These calculated values have been blurred a little, so none is exact

We ran approximate HSE06 hybrid DFT on the (F_C–B_C) defect complex in 4H-silicon carbide and found that its binding energy ((B_C-F_C)^× from B_C′ + F_C^•, > 0 is attractive) is 0.8 eV.
We ran approximate HSE06 hybrid DFT on the (F_i–N_O) defect complex in low quartz (silica) (remark: N_O–F_i can rearrange into a lower defect; F_i can rearrange into a lower defect) and found that its binding energy ((N_O-F_i)′′ from N_O′ + F_i′, > 0 is attractive) is -0.73 eV.
We ran approximate HSE06 hybrid DFT on the (Ti_Al–Hf_Al) defect complex in aluminum nitride and found that its binding energy ((Hf_Al-Ti_Al)^• from Hf_Al^• + Ti_Al^×, > 0 is attractive) is 0.36 eV.
We ran approximate HSE06 hybrid DFT on S on O's site next to S on O's site in monoclinic HfO2 in P21/c (remark: S_O–S_O(+6) may not be converged; the host may rearrange around S_O–S_O(+6); a level of S_O–S_O may be missing) and found that its binding energy ((S_O-S_O)^•••••• from S_O^•• + S_O^••••, > 0 is attractive) is 0.2 eV.
We ran approximate HSE06 hybrid DFT on the (S_Si–Au_Si) defect complex in silicon and found that its binding energy (Fermi level at the valence band maximum, > 0 is attractive) is 0.85 eV.
We ran approximate HSE06 hybrid DFT on the (Ga_Hf–Al_Zr) defect complex in HZO in Pc (an ordered alloy) (remark: the host may rearrange around Al_Zr–Ga_Hf(0)) and found that its binding energy (neutral defects, > 0 is attractive) is 1.26 eV.